According to ML-DFT-r2SCAN, a-BSiAlOxNy (B:Si:Al = 50:30:20, O:N = 66:34) (remark: a learned potential made the glass) has a static relative permittivity of 5.30.
According to ML-DFT-r2SCAN, a-Zr0.82Y0.15Si0.03O1.925 (remark: a learned potential made the glass) has a static relative permittivity of 22.7.